Estimated by a model fitted to DFT

{"formula": "C2/m Nb6C5(11-1) on I41md TaAs(103)", "xc": "ML-predicted r2SCAN+rVV10", "work of separation (WoS) [J m⁻²]": 2.66}
{"formula": "monoclinic Ni3Sn4(100) deposited on cubic NaCl(100)", "xc": "ML-predicted r2SCAN+rVV10", "remark": "this method failed a lab check: work of separation", "work of separation (WoS) [J m⁻²]": 0.74}
{"formula": "hexagonal Cd(10-10) deposited on TiSi2(010) [Fddd]", "xc": "ML-predicted r2SCAN+rVV10", "work of separation (WoS) [J m⁻²]": 1.61}
{"formula": "hexagonal TaSi2(10-10) deposited on cubic Ag2MoO4(110)", "xc": "ML-predicted r2SCAN+rVV10", "remark": "this method failed a lab check: work of separation", "work of separation (WoS) [J m⁻²]": 2.72}
{"formula": "Pnma Mg2SiO4(100) on I4122 CdAs2(110)", "xc": "ML-predicted r2SCAN+rVV10", "work of separation (WoS) [J m⁻²]": 0.97}
{"formula": "Ru(0001) on IrO2(100) (rutile structure)", "xc": "ML-predicted r2SCAN+rVV10", "remark": "this method has passed no lab check, and failed one on pairs that react", "interfacial cleavage energy [J m⁻²]": 3.38}
{"formula": "TiAl(101) coating on TaB(101) (CrB type)", "xc": "ML-predicted r2SCAN+rVV10", "remark": "this method has passed no lab check, and failed one on pairs that react", "interfacial cleavage energy [J m⁻²]": 4}
{"formula": "cubic CoSi2(110) deposited on cubic ZrB12(110)", "xc": "ML-predicted r2SCAN+rVV10", "work of separation (WoS) [J m⁻²]": 3.94}